Machine-learning estimates, not calculations

Within ML-predicted r2SCAN+rVV10, Ni (001) on top of YTaO4 (−111) (remark: this method failed a lab check: a work of adhesion's change between two substrates) is found to have a separation work of 1.47 J/m².

a PtSi (100)/cubic CdS (110) stack was studied in ML-predicted r2SCAN+rVV10 (remark: this method failed a lab check: work of separation), where its ideal work of separation (W_sep) equals 1.66 J/m².

Co(0001) on Si-ended CoSi(111) (FeSi structure) was studied in ML-predicted r2SCAN+rVV10 (remark: this method has passed no lab check, and failed one on pairs that react), where its separation work equals 3.93 J/m².

an YB2 (11-20)/Sc3InN (110) stack was studied in ML-predicted r2SCAN+rVV10, where its ideal work of separation (W_sep) equals 2.46 J/m².

P-3m1 ZrTe2(0001) on Im-3m Ta(111) was studied in ML-predicted r2SCAN+rVV10, where its ideal work of separation (W_sep) equals 1.82 J/m².

Within ML-predicted r2SCAN+rVV10, Pnma PtGe(011) on P-421c Pd4Se(110) is found to have an ideal work of separation (W_sep) of 3.01 J/m².

a TbHg (111)/RuSb2 (110) stack was studied in ML-predicted r2SCAN+rVV10 (remark: this method failed a lab check: work of separation), where its ideal work of separation (W_sep) equals 2.43 J/m².

Mo (110) on top of Mo-terminated MoB2 (0001) was studied in ML-predicted r2SCAN+rVV10 (remark: this method has passed no lab check, and failed one on pairs that react), where its separation work equals 5.29 J/m².

Within ML-predicted r2SCAN+rVV10, a Ba2ZrO4 (001)/BaZrO3 (100) stack is found to have an ideal work of separation (W_sep) of 2.72 J/m².

Within ML-predicted r2SCAN+rVV10, a SrAg5 (0001)/Be (0001) stack is found to have an ideal work of separation (W_sep) of 2.33 J/m².

Within ML-predicted r2SCAN+rVV10, a Cr (110)/PrOBr (001) stack (remark: this method failed a lab check: work of separation) is found to have an ideal work of separation (W_sep) of 0.61 J/m².

Within ML-predicted r2SCAN+rVV10, a Ta (100)/NbP (103) stack is found to have an ideal work of separation (W_sep) of 4.1 J/m².